# Properties predicted by machine learning (not simulated directly)

Formula	Symmetry	Theory	Remark	Result
La0.5Bi0.5AlO3/CaSn0.5Ge0.5O3 on LaAl0.75Lu0.25O3(001)	-	an ML model of a dielectric-dependent hybrid + spin-orbit coupling	this method failed a lab check	conduction band offset of the second layer with respect to the first layer -0.3 eV
YMn2O4 (yttrium manganese oxide)	Pnma	ML-PBEsol+U	-	ε_s 21